Machine-learning estimates, not calculations

| Formula | Case | Method | Remark | (1+/2+) CTL above the VBM [eV] |
|---|---|---|---|---|
| diamond-cubic Ge | pair made of an interstitial Cl atom and substitutional Bi (Clᵢ–Bi_Ge) | ML-HSE06 | shallow levels aren't counted | 0.33 |